Learned estimates of DFT results for materials that may not exist (not first-principles results).

* a-SiO₂/(U,P)Ox/a-HfO₂ (U:P = 50:50 in the interlayer): ML-r2SCAN (remark: a learned potential made the glass; this method failed a lab check; the HfO2 is largely crystalline) threshold voltage shift ΔVth -0.444 V
* amorphous SiO2/HfO2 with an oxide layer of 50% Al and 50% Mg: ML-r2SCAN (remark: a learned potential made the glass; this method failed a lab check; the HfO2 is largely crystalline) threshold voltage shift ΔVth -0.129 V
* a-SiO₂/(Th,Ba)Ox/a-HfO₂ (Th:Ba = 75:25 in the interlayer): ML-r2SCAN (remark: a learned potential made the glass; this method failed a lab check; the HfO2 is largely crystalline) threshold voltage shift ΔVth -0.715 V
* a-SiO₂/(Sr,Th)Ox/a-HfO₂ (Sr:Th = 50:50 in the interlayer): ML-r2SCAN (remark: a learned potential made the glass; this method failed a lab check; the HfO2 is largely crystalline) threshold voltage shift ΔVth -0.797 V
* a-SiO₂/(Ta,Dy)Ox/a-HfO₂ (Ta:Dy = 75:25 in the interlayer): ML-r2SCAN (remark: a learned potential made the glass; this method failed a lab check; the HfO2 is largely crystalline) threshold voltage shift ΔVth -0.148 V
* a-SiO₂/(V,Lu)Ox/a-HfO₂ (V:Lu = 75:25 in the interlayer): ML-r2SCAN (remark: a learned potential made the glass; this method failed a lab check; the HfO2 is largely crystalline) threshold voltage shift ΔVth -0.147 V
* amorphous SiO₂/HfO₂ gate stack with 3.6×10¹⁴ cations/cm² in its PO_x dipole layer: ML-r2SCAN (remark: a learned potential made the glass; this method failed a lab check; the HfO2 is largely crystalline) threshold voltage shift ΔVth -0.478 V
* a-SiO₂/(Ra,Mo)Ox/a-HfO₂ (Ra:Mo = 75:25 in the interlayer): ML-r2SCAN (remark: a learned potential made the glass; this method failed a lab check; the HfO2 is largely crystalline) threshold voltage shift ΔVth -1.029 V
* amorphous SiO₂/HfO₂ with a mixed-oxide dipole layer (50% Be, 50% Ce, 10.9×10¹⁴ cations/cm²): ML-r2SCAN (remark: a learned potential made the glass; this method failed a lab check; the HfO2 is largely crystalline) threshold voltage shift ΔVth -0.318 V
* amorphous SiO2/HfO2 with an oxide layer of 50% Dy and 50% Ra: ML-r2SCAN (remark: a learned potential made the glass; this method failed a lab check; the HfO2 is largely crystalline) threshold voltage shift ΔVth -0.767 V
* a-SiO₂/(Ho,Y)Ox/a-HfO₂ (Ho:Y = 50:50 in the interlayer): ML-r2SCAN (remark: a learned potential made the glass; this method failed a lab check; the HfO2 is largely crystalline) threshold voltage shift ΔVth -0.366 V
* a-SiO₂/(B,Ag)Ox/a-HfO₂ (B:Ag = 75:25 in the interlayer): ML-r2SCAN (remark: a learned potential made the glass; this method failed a lab check; the HfO2 is largely crystalline) threshold voltage shift ΔVth -0.624 V
* a-SiO₂/(Lu,La)Ox/a-HfO₂ (Lu:La = 75:25 in the interlayer): ML-r2SCAN (remark: a learned potential made the glass; this method failed a lab check; the HfO2 is largely crystalline) threshold voltage shift ΔVth -0.348 V
* amorphous SiO2/HfO2 with an oxide layer of 50% La and 50% Ti: ML-r2SCAN (remark: a learned potential made the glass; this method failed a lab check; the HfO2 is largely crystalline) threshold voltage shift ΔVth -0.355 V
* a-SiO₂/(W,Sn)Ox/a-HfO₂ (W:Sn = 75:25 in the interlayer): ML-r2SCAN (remark: a learned potential made the glass; this method failed a lab check; the HfO2 is largely crystalline) threshold voltage shift ΔVth -0.245 V
* amorphous SiO2/HfO2 with an oxide layer of 75% Cs and 25% Rb: ML-r2SCAN (remark: a learned potential made the glass; this method failed a lab check; the HfO2 is largely crystalline) threshold voltage shift ΔVth -2.193 V